Surrogate-model predictions

compound & method & remark & ideal work of separation [J m-2] \\
\hline
Pnma Sb$_2$Se$_3$ (100) covered by Pm-3m VIr$_3$ (100) & ML-predicted r2SCAN+rVV10 & this method failed a lab check: work of separation & 3 \\
P3$_2$21 CaIr$_2$P$_2$ (0001) covered by Fm-3m NiSi$_2$ (111) & ML-predicted r2SCAN+rVV10 & this method failed a lab check: work of separation & 2.4 \\
P6$_2$22 NbGe$_2$ (0001) covered by Fm-3m Rh (100) & ML-predicted r2SCAN+rVV10 & - & 4.7 \\
Fm-3m TbAs (100) covered by Pm-3n Mo$_3$Ge (110) & ML-predicted r2SCAN+rVV10 & - & 2.8 \\